Estimated by a model fitted to DFT

Calculations on cubic Laves phase ZrW₂(100) on top of antiperovskite Sr₃BiN(110) with ML-predicted r²SCAN+rVV10 (remark: this method failed a lab check: work of separation) yield a W_sep of 1.68 J/m².